Estimates for ideal, clean interfaces

formula & functional & remark & result \\
\hline
wurtzite CuI(11$\bar{2}$0)/cubic CdSe(110) & ML-estimated r2SCAN+rVV10 & - & separation work 0.23 J/m2 \\
Fm-3m Ni(100) on Fd-3m Si(100) & ML-estimated r2SCAN+rVV10 & this method failed a lab check: work of separation & separation work 3.8 J/m2 \\
Cmcm SrSn(111) on Fm-3m NiSi2(110) & ML-estimated r2SCAN+rVV10 & - & separation work 1.45 J/m2 \\
cubic HoTl(111)/1T-PtTe$_{2}$(0001) & ML-estimated r2SCAN+rVV10 & - & separation work 1.7 J/m2 \\
C40 NbGe$_{2}$(0001)/rhombohedral AlF$_{3}$(10$\bar{1}$1) & ML-estimated r2SCAN+rVV10 & this method failed a lab check: work of separation & separation work 1.01 J/m2 \\
F-43m ScAuSn(110) on Fm-3m LuN(100) & ML-estimated r2SCAN+rVV10 & - & separation work 1.38 J/m2 \\
cubic Ni$_{3}$Ge(111)/rhombohedral Ni$_{3}$Se$_{2}$(01$\bar{1}$2) & ML-estimated r2SCAN+rVV10 & - & separation work 1.58 J/m2 \\
hexagonal LiO(0001)/trigonal MgI$_{2}$(0001) & ML-estimated r2SCAN+rVV10 & - & separation work 0.27 J/m2 \\
Pm-3m SrHg(100) on P63/mmc Lu(10-10) & ML-estimated r2SCAN+rVV10 & - & separation work 2.05 J/m2 \\
B2 TiRe(111)/A15 Nb$_{3}$Au(100) & ML-estimated r2SCAN+rVV10 & - & separation work 5.66 J/m2 \\
rhombohedral FeBO$_{3}$(10$\bar{1}$1)/orthorhombic Ag$_{2}$O$_{3}$(010) & ML-estimated r2SCAN+rVV10 & - & separation work 1.01 J/m2 \\
bcc W(100)/olivine-type BeAl$_{2}$O$_{4}$(010) & ML-estimated r2SCAN+rVV10 & this method failed a lab check: work of separation & separation work 1.99 J/m2 \\
cubic LaMg(110)/orthorhombic Nb$_{2}$B$_{3}$(010) & ML-estimated r2SCAN+rVV10 & - & separation work 3.07 J/m2 \\
Fm-3m PbS(100) on Fd-3m ZnRh2O4(100) & ML-estimated r2SCAN+rVV10 & - & separation work 1.42 J/m2 \\
rhombohedral MgTiO$_{3}$(0001)/trigonal SrMg$_{2}$Bi$_{2}$(0001) & ML-estimated r2SCAN+rVV10 & - & separation work 1.68 J/m2 \\
rock-salt InTe(110)/zinc-blende AlSb(110) & ML-estimated r2SCAN+rVV10 & this method failed a lab check: work of separation & separation work 0.91 J/m2 \\
F-43m ZnSe(110) on Pnma LaInO3(110) & ML-estimated r2SCAN+rVV10 & - & separation work 0.71 J/m2 \\
cubic Sr$_{3}$SnO(110)/fcc Au(110) & ML-estimated r2SCAN+rVV10 & - & separation work 2.12 J/m2 \\
orthorhombic ZrGe$_{2}$(010)/L12 VRh$_{3}$(111) & ML-estimated r2SCAN+rVV10 & - & separation work 3.89 J/m2 \\
cubic Co$_{2}$MnGa(110)/hexagonal TaS$_{2}$(0001) & ML-estimated r2SCAN+rVV10 & - & separation work 1.7 J/m2 \\
P63/mmc Cr2AlC(0001) on I4/mcm Mo5Ge3(101) & ML-estimated r2SCAN+rVV10 & - & separation work 4.97 J/m2 \\
C2 Ni5Ge3(100) on Pm-3m SrTl(110) & ML-estimated r2SCAN+rVV10 & - & separation work 2.23 J/m2 \\
hexagonal Zn(0001)/B$_{27}$-TiB(101) & ML-estimated r2SCAN+rVV10 & - & separation work 3.2 J/m2 \\
tetragonal ZnF$_{2}$(101)/monoclinic ZnWO$_{4}$(110) & ML-estimated r2SCAN+rVV10 & - & separation work 0.9 J/m2 \\
rhombohedral RbDyO$_{2}$(10$\bar{1}$4)/orthorhombic K$_{2}$Se$_{3}$(100) & ML-estimated r2SCAN+rVV10 & - & separation work 0.41 J/m2 \\
Sr(111)–KCl(110) interface & ML-estimated r2SCAN+rVV10 & this method failed a lab check: a work of adhesion's change between two substrates & ideal work of separation (W$_{sep}$) 0.37 J/m2 \\
Ni(001)–BeAl$_{2}$O$_{4}$(100) interface & ML-estimated r2SCAN+rVV10 & this method failed a lab check: a work of adhesion's change between two substrates & ideal work of separation (W$_{sep}$) 1.85 J/m2 \\
hexagonal Ti$_{2}$AlC(0001)/AlB2-type YbSi$_{2}$(11$\bar{2}$0) & ML-estimated r2SCAN+rVV10 & - & separation work 3.25 J/m2 \\
hexagonal Pt$_{2}$Ge(10$\bar{1}$0)/fcc Cu(111) & ML-estimated r2SCAN+rVV10 & - & separation work 3.19 J/m2 \\
AlB2-type YSi$_{2}$(11$\bar{2}$0)/trigonal MgBr$_{2}$(0001) & ML-estimated r2SCAN+rVV10 & this method failed a lab check: work of separation & separation work 0.25 J/m2 \\
hexagonal InN(11$\bar{2}$0)/cubic CdS(100) & ML-estimated r2SCAN+rVV10 & - & separation work 1.48 J/m2 \\
orthorhombic Mo$_{2}$C(111)/cubic MgAg(110) & ML-estimated r2SCAN+rVV10 & - & separation work 2.63 J/m2 \\